ML-r2SCAN+rVV10 gives R-3m MgCN2(01-12) on F-43m CdTe(110) (remark: this method failed a lab check) a W_sep of 0.23 J m⁻².
ML-r2SCAN+rVV10 predicts that Tl2PtCl6(110) deposited on TaON(100) (remark: this method failed a lab check) has a W_sep of 0.35 J m⁻².
ML-r2SCAN+rVV10 gives Fm-3m Cs2SnCl6(110) on P63/mmc GaSe(0001) (remark: this method failed a lab check) a W_sep of 0.16 J m⁻².
ML-r2SCAN+rVV10 gives P63mc CdSe(10-10) on P21/c Ba2TiO4(001), fit 2 (remark: this method failed a lab check) a W_sep of 0.67 J m⁻².
ML-r2SCAN+rVV10 predicts that SrNb4O6(001) deposited on MgGeAs2(100) (remark: this method failed a lab check) has a W_sep of 1.07 J m⁻².
ML-r2SCAN+rVV10 predicts that Rb2S(111) deposited on Bi2GeO5(110) (remark: this method failed a lab check) has a W_sep of 0.74 J m⁻².
ML-r2SCAN+rVV10 gives InGaAs2(112) [zincblende (110)] deposited on InGaP2(100) [zincblende (110)] (remark: this method failed a lab check) a W_sep of 1.73 J m⁻².
ML-r2SCAN+rVV10 predicts that NbAs(001) deposited on tetragonal PbTiO3(100) (remark: this method failed a lab check) has a W_sep of 2.76 J m⁻².
ML-r2SCAN+rVV10 predicts that LaP(100) deposited on Y2BiO2(001) (remark: this method failed a lab check) has a W_sep of 1.69 J m⁻².
ML-r2SCAN+rVV10 gives AlInAs2(112) [zincblende (110)] deposited on MgAl2O4(110) (remark: this method failed a lab check) a W_sep of 1.35 J m⁻².
ML-r2SCAN+rVV10 predicts that P63/mmc Zn(0001) on Cmc21 Si2N2O(010), fit 3 (remark: this method failed a lab check) has a W_sep of 1.20 J m⁻².
ML-r2SCAN+rVV10 predicts that La2Si2O7(011) deposited on IrP3(110) (remark: this method failed a lab check) has a W_sep of 1.20 J m⁻².
ML-r2SCAN+rVV10 gives P21 HfZrO4(001) [ferroelectric hafnia (100)] on P-4m2 Si3Ge(110) [diamond structure (100)] (remark: this method failed a lab check) a W_sep of 1.39 J m⁻².
ML-r2SCAN+rVV10 gives Ba2ZrS4(001) deposited on Si(100), fit 2 (remark: this method failed a lab check) a W_sep of 0.93 J m⁻².
ML-r2SCAN+rVV10 gives PdGa(110) deposited on Li2AgSb(100) (remark: this method failed a lab check) a W_sep of 1.64 J m⁻².
ML-r2SCAN+rVV10 gives C2/m NbSb2(001) on P63/mmc PtSb(10-11), fit 3 (remark: this method failed a lab check) a W_sep of 2.65 J m⁻².
ML-r2SCAN+rVV10 predicts that Te2SO7(010) deposited on Mo2C(111) (remark: this method failed a lab check) has a W_sep of 1.38 J m⁻².
ML-r2SCAN+rVV10 predicts that SmRh(110) deposited on NiWO4(010) (remark: this method failed a lab check) has a W_sep of 1.82 J m⁻².
ML-r2SCAN+rVV10 gives NbAu2(10-10) deposited on Pd3Sn(111) (remark: this method failed a lab check) a W_sep of 3.79 J m⁻².
ML-r2SCAN+rVV10 predicts that K3AuO(110) deposited on BaO(100), fit 2 (remark: this method failed a lab check) has a W_sep of 0.38 J m⁻².
ML-r2SCAN+rVV10 gives Pnma LaLuO3(100) on C2/c SnNb2O6(100) (remark: this method failed a lab check) a W_sep of 0.92 J m⁻².
ML-r2SCAN+rVV10 gives WSi2(110) deposited on BaSnO3(110) (remark: this method failed a lab check) a W_sep of 1.99 J m⁻².
ML-r2SCAN+rVV10 predicts that R-3m LiPb(10-11) on Cmcm TiSi2(010), fit 2 (remark: this method failed a lab check) has a W_sep of 1.75 J m⁻².
ML-r2SCAN+rVV10 predicts that GdVO4(100) deposited on AgInTe2(001) (remark: this method failed a lab check) has a W_sep of 0.43 J m⁻².
ML-r2SCAN+rVV10 gives In(110) deposited on SiS2(010) (remark: this method failed a lab check) a W_sep of 0.22 J m⁻².
ML-r2SCAN+rVV10 predicts that Ba3SnO(100) deposited on TiAl3(001), fit 2 (remark: this method failed a lab check) has a W_sep of 1.75 J m⁻².
ML-r2SCAN+rVV10 gives NbPd3(112) deposited on TiSi2(111) (Fddd) (remark: this method failed a lab check) a W_sep of 3.48 J m⁻².
ML-r2SCAN+rVV10 predicts that Nb2AlC(0001) deposited on Cu3Al(001) (remark: this method failed a lab check) has a W_sep of 4.22 J m⁻².
ML-r2SCAN+rVV10 gives TbMg(110) deposited on Ba2ZrS4(001) (remark: this method failed a lab check) a W_sep of 1.19 J m⁻².
ML-r2SCAN+rVV10 predicts that Nb2B3(010) deposited on Ag2BaSnS4(001) (remark: this method failed a lab check) has a W_sep of 2.39 J m⁻².
ML-r2SCAN+rVV10 gives Ge2ON2(110) deposited on SrF2(110) (remark: this method failed a lab check) a W_sep of 1.04 J m⁻².
ML-r2SCAN+rVV10 gives Cu2GeSe3(010) deposited on Cu2O(111) (remark: this method failed a lab check) a W_sep of 1.14 J m⁻².